Estimates, from a fitted model

For each compound: ML-estimated band gap [electron volts]; ML-estimated Debye temperature [K]; ML-estimated compression modulus [GPa]; ML-estimated melting temperature [kelvins]
KSnNO5 3.8 328 45.0 919
BeIn4Se7 1.9 201 37.4 1251
Ga0.77In0.23As0.6Sb0.4 0.64 278 65 1063
Al0.95In0.05N 5.4 879 202 2505
BeSnP2 1.6 441 80 1393
Cs3K(MoO4)2 4.7 201 25.3 1155
NaFe2Se3Cl 0.9 187 21.7 872
V3Bi(BaO4)3 2.7 294 62 1522